Surrogate-model predictions

compound; functional; remark; result
cubic MgPd(110)/cubic CdF2(110) junction; ML-r2SCAN+rVV10; this method failed a lab check: work of separation; work of interfacial separation 1.82 J m-2
cubic TiRe(110)/rhombohedral PdCoO2(0001) junction; ML-r2SCAN+rVV10; -; work of interfacial separation 6.23 J m-2
Pm-3m YPd3(110) on Pm-3m YbHg(100); ML-r2SCAN+rVV10; -; work of interfacial separation 3.18 J m-2
Cu3Au(111) on a MoC(10−11) substrate; ML-r2SCAN+rVV10; this method has passed no lab check, and failed one on pairs that react; work of separation (WoS) 3 J m-2
cubic Al(110)/rhombohedral Ba3V2O8(01-12) junction; ML-r2SCAN+rVV10; this method failed a lab check: work of separation; work of interfacial separation 0.91 J m-2
hexagonal NiSb(10-10)/hexagonal Hf2S(10-10) junction; ML-r2SCAN+rVV10; -; work of interfacial separation 1.3 J m-2
orthorhombic SrCaSi(001)/orthorhombic BaCl2(001) junction; ML-r2SCAN+rVV10; -; work of interfacial separation 1.05 J m-2
orthorhombic CuTe(001)/cubic ZrC(100) junction; ML-r2SCAN+rVV10; -; work of interfacial separation 0.54 J m-2
cubic Mo3Si(110)/cubic SrF2(110) junction; ML-r2SCAN+rVV10; this method failed a lab check: work of separation; work of interfacial separation 1.35 J m-2
hexagonal Ta2AlC(0001)/cubic ZrB12(100) junction; ML-r2SCAN+rVV10; -; work of interfacial separation 5.07 J m-2
cubic Ti3InN(111)/orthorhombic ZnCl2(110) junction; ML-r2SCAN+rVV10; this method failed a lab check: work of separation; work of interfacial separation 1.42 J m-2
tetragonal IrO2(101)/trigonal CaCd2Sb2(0001) junction; ML-r2SCAN+rVV10; this method failed a lab check: work of separation; work of interfacial separation 1.17 J m-2
tetragonal Co2B(101)/cubic Pd3Sn(100) junction; ML-r2SCAN+rVV10; -; work of interfacial separation 3.69 J m-2
tetragonal MnIr(112)/cubic Rh(110) junction; ML-r2SCAN+rVV10; -; work of interfacial separation 5.68 J m-2
Fe(110) on TaN-ended Ta2N(−12−11) (ε-Fe2N structure); ML-r2SCAN+rVV10; this method has passed no lab check, and failed one on pairs that react; work of separation (WoS) 4.18 J m-2
Al(001) on a NbN(001) substrate; ML-r2SCAN+rVV10; this method has passed no lab check, and failed one on pairs that react; work of separation (WoS) 1.69 J m-2
cubic Mo3Si(100)/rhombohedral Bi2Se3(0001) junction; ML-r2SCAN+rVV10; this method failed a lab check: work of separation; work of interfacial separation 2.3 J m-2
cubic Co2FeSi(100)/monoclinic Al2O3(100) junction; ML-r2SCAN+rVV10; this method failed a lab check: work of separation; work of interfacial separation 1.09 J m-2
hexagonal NaO(10-10)/monoclinic SrBi2O4(100) junction; ML-r2SCAN+rVV10; -; work of interfacial separation 0.78 J m-2
cubic HfMo2(111)/cubic Ge(111) junction; ML-r2SCAN+rVV10; this method failed a lab check: work of separation; work of interfacial separation 3.35 J m-2
P6/mmm MgB2(10-11) on P-4m2 InGaSb2(100) [zincblende (110)]; ML-r2SCAN+rVV10; this method failed a lab check: work of separation; work of interfacial separation 1.23 J m-2
P63/mcm Ti5Si3(10-10) on P-1 HfZrO4(001) [baddeleyite (001)]; ML-r2SCAN+rVV10; this method failed a lab check: work of separation; work of interfacial separation 2.62 J m-2
cubic Nb3Ge(111)/monoclinic TaSb2(10-1) junction; ML-r2SCAN+rVV10; -; work of interfacial separation 2.39 J m-2
I4/mmm TiGa3(101) on I-42d AgGaTe2(110); ML-r2SCAN+rVV10; this method failed a lab check: work of separation; work of interfacial separation 1.31 J m-2